a-Hf15.4Al14.6B11.6O35N23.4
functional: ML-r2SCAN
remark: a learned potential made the glass
dielectric constant κ (static): 13.2

a-Fe-Si-As (33 at.% Si and 23 at.% As, balance Fe)
functional: ML-r2SCAN
remark: a learned potential made the glass
dielectric constant κ (static): 17.5

amorphous Ta57Sr43 oxide
functional: ML-r2SCAN
remark: a learned potential made the glass
dielectric constant κ (static): 14.6

a-Se-Al-Sb-W (25 at.% Al, 21 at.% Sb and 10 at.% W, balance Se)
functional: ML-r2SCAN
remark: a learned potential made the glass
dielectric constant κ (static): 15.7

a-In-Hf-Zr-O (cation ratio In:Hf:Zr = 60:22:18)
functional: ML-r2SCAN
remark: a learned potential made the glass
dielectric constant κ (static): 18.5

amorphous Nb55Ga36Ti9 oxide
functional: ML-r2SCAN
remark: a learned potential made the glass
dielectric constant κ (static): 17.3

amorphous Nb50Ti25W16Si9 oxide
functional: ML-r2SCAN
remark: a learned potential made the glass
dielectric constant κ (static): 18.6

a-(In0.51B0.49)2O3
functional: ML-r2SCAN
remark: a learned potential made the glass
dielectric constant κ (static): 10.4

amorphous Hf59Te41 oxynitride with 48% N
functional: ML-r2SCAN
remark: a learned potential made the glass
dielectric constant κ (static): 23.2

amorphous Zr60Al26La9Y5 oxide
functional: ML-r2SCAN
remark: a learned potential made the glass
dielectric constant κ (static): 20.1

a-W-N-H-C (29 at.% N, 21 at.% H and 20 at.% C, balance W, 2.000 g/cc)
functional: ML-r2SCAN
remark: a learned potential made the glass
dielectric constant κ (static): 12.0

a-Zr-P-La-Sr-O (cation ratio Zr:P:La:Sr = 48:34:12:6)
functional: ML-r2SCAN
remark: a learned potential made the glass
dielectric constant κ (static): 14.3

amorphous Sb21S49Te30
functional: ML-r2SCAN
remark: a learned potential made the glass
dielectric constant κ (static): 24.5

a-Se-Te-W (37 at.% Te and 21 at.% W, balance Se)
functional: ML-r2SCAN
remark: a learned potential made the glass
dielectric constant κ (static): 16.9

a-Zr-Y-O (cation ratio Zr:Y = 83:17)
functional: ML-r2SCAN
remark: a learned potential made the glass
dielectric constant κ (static): 23.2

amorphous Al47Sr38B15 oxide
functional: ML-r2SCAN
remark: a learned potential made the glass
dielectric constant κ (static): 9.4

amorphous Ni67Al33 oxynitride with 28% N
functional: ML-r2SCAN
remark: a learned potential made the glass
dielectric constant κ (static): 12.3

a-Sn-Si-Ga-O (cation ratio Sn:Si:Ga = 65:24:11)
functional: ML-r2SCAN
remark: a learned potential made the glass
dielectric constant κ (static): 11.4

a-Si24.6B8.3Mg4.9O52.8N9.3
functional: ML-r2SCAN
remark: a learned potential made the glass
dielectric constant κ (static): 4.98

amorphous Al59La33Ba8 oxide
functional: ML-r2SCAN
remark: a learned potential made the glass
dielectric constant κ (static): 14.3

amorphous Zn65Ga23In12 oxide
functional: ML-r2SCAN
remark: a learned potential made the glass
dielectric constant κ (static): 12.7

amorphous Si66B19Ti15 oxide
functional: ML-r2SCAN
remark: a learned potential made the glass
dielectric constant κ (static): 4.60

a-Se-Sb-Ga (48 at.% Sb and 3 at.% Ga, balance Se)
functional: ML-r2SCAN
remark: a learned potential made the glass
dielectric constant κ (static): 29.4

a-Sn-W-O (cation ratio Sn:W = 68:32)
functional: ML-r2SCAN
remark: a learned potential made the glass
dielectric constant κ (static): 13.5

a-Si-Al-P-Na-O (cation ratio Si:Al:P:Na = 63:22:8:7)
functional: ML-r2SCAN
remark: a learned potential made the glass
dielectric constant κ (static): 4.63

a-Sn-Si-Mg-O (cation ratio Sn:Si:Mg = 51:27:22)
functional: ML-r2SCAN
remark: a learned potential made the glass
dielectric constant κ (static): 10.7

amorphous In-Co alloy (8 at.% Co, balance In, 2.503 g/cc)
functional: ML-r2SCAN
remark: a learned potential made the glass
dielectric constant κ (static): 22.0

a-Si23.1Al15.4O46.2N15.4
functional: ML-r2SCAN
remark: a learned potential made the glass
dielectric constant κ (static): 6.69

amorphous Si61Al32Zr7 oxide
functional: ML-r2SCAN
remark: a learned potential made the glass
dielectric constant κ (static): 5.44

a-Si31.1Y6.8Al2O30.1N30.1
functional: ML-r2SCAN
remark: a learned potential made the glass
dielectric constant κ (static): 9.1

amorphous Hf83B17 oxide
functional: ML-r2SCAN
remark: a learned potential made the glass
dielectric constant κ (static): 16.7

a-In-Ge-O (cation ratio In:Ge = 94:6)
functional: ML-r2SCAN
remark: a learned potential made the glass
dielectric constant κ (static): 15.7